Co<sub>2</sub>LaPd<sub>6</sub> [P6<sub>3</sub>/mmc, no. 194] | ML-DFT (r2SCAN) | K<sub>0</sub> 143 GPa
cubic cadmium selenide (110)/germanium(100) stack | ML-r²SCAN+rVV10 with HSE06 band edges | VBO (CdSe relative to Ge) -1.42 eV
NbMoZr2N5 [P3m1] | ML-DFT (r2SCAN) | K<sub>0</sub> 268 GPa
GaN<sub>4</sub>ScZnZr(10-14) surface [R3m, no. 160], from the bulk band edges | ML-hybrid DFT (HSE06) | E<sub>vac</sub> − E<sub>VBM</sub> 4.66 eV
Cr in Co at 750 K | ML-DFT (r2SCAN) | grain-boundary segregation free energy ΔG<sub>seg</sub> -0.20 eV
MnTa<sub>3</sub>(110) surface [P4/mmm, no. 123] | ML-DFT (r2SCAN) | γ<sub>surf</sub> 2.77 J m-2
MgS<sub>4</sub>Zn<sub>3</sub> [P-43m, no. 215], substitutional Ni on the Mg site | ML-r²SCAN with HSE06 band edges (remark: further charges may be stable) | transition level ε(0/−) measured from the VBM 2.59 eV
Ag<sub>2</sub>Hf<sub>4</sub>N<sub>2</sub>V [I4/mmm, no. 139] | ML-DFT (r2SCAN) | G 85 GPa
AuMgTi<sub>4</sub> [P4/mmm, no. 123] | ML-DFT (r2SCAN) | plasma energy ħω_p 3.10 eV
B<sub>4</sub>BiInRh<sub>6</sub>Zn<sub>5</sub> [Cmmm, no. 65] | ML-r²SCAN, quasi-harmonic to first order | mean linear thermal expansion coefficient at room temperature from r2SCAN 11.6 ppm/K
AuTeTl [Pmma, no. 51] | ML-DFT (r2SCAN) | G 9.2 GPa
Ca<sub>2</sub>NiSb<sub>2</sub> [P-4m2, no. 115] | ML-DFT (r2SCAN) | K<sub>0</sub> 52 GPa
cubic zinc sulfide (111)B/copper indium diselenide (110) stack | ML-r²SCAN+rVV10 (remark: this method failed a lab check) | W<sub>sep</sub> 0.86 J m-2
Ni<sub>2</sub>Sc [P6/mmm, no. 191] | ML-DFT (r2SCAN) | plasma energy ħω_p 4.47 eV
In0.3125Ga0.6875As/Al0.8125Ga0.1875As on GaAs(001) | ML-HSE06+SOC (remark: this method failed a lab check) | VBO (In<sub>0.3125</sub>Ga<sub>0.6875</sub>As relative to Al<sub>0.8125</sub>Ga<sub>0.1875</sub>As) 0.59 eV
Ag<sub>2</sub>InO<sub>4</sub>Sc [P-3m1, no. 164], substitutional N on the O site | ML-DD-RSH-CAM (remark: further charges may be stable) | transition level ε(0/−) measured from the VBM 1.53 eV